Surrogate-model predictions

We ran ML-HSE06 on Cl(Te)-Nb(Zn) in ZnTe and found that its E_bind (Cl(Te)^{+} + Nb(Zn)^{-} -> (Cl(Te)–Nb(Zn))^{0}, positive if bound) is 0.95 eV.
When W(In)-Zr(Zn) in InGaZnO4 (space group P2/m) (chemically ordered alloy) is calculated with ML-estimated HSE06, the E_bind (p-type limit, EF = Ev, positive if bound) is -1.39 eV.
When Sc(Ga)-Y(Ga) in GaN is calculated with surrogate HSE06, the E_bind (neutral pair from neutral constituents, positive if bound) is 0 eV.
We ran ML-predicted HSE06 on Se(Sb)-H(i) in GaSb and found that its E_bind (EF = Ev + Eg/2, positive if bound) is 0.66 eV.
When B on C's site next to S on Si's site in 4H-SiC (space group P63mc) is calculated with surrogate HSE06, the E_bind (B(C)^{-} + S(Si)^{2+} -> (B(C)–S(Si))^{+}, positive if bound) is 2.18 eV.
When interstitial K next to interstitial O in monoclinic HfO2 (space group P21/c) is calculated with ML-estimated HSE06, the E_bind (neutral pair from neutral constituents, positive if bound) is 3.34 eV.
We ran estimated HSE06 on Cd(Ge)-Li(i) in Ge and found that its E_bind (Cd(Ge)^{2-} + Li(i)^{+} -> (Cd(Ge)–Li(i))^{-}, positive if bound) is 0.72 eV.
We ran estimated HSE06 on C(N)-In(Si) in β-Si3N4 and found that its E_bind (neutral pair from neutral constituents, positive if bound) is 1.69 eV.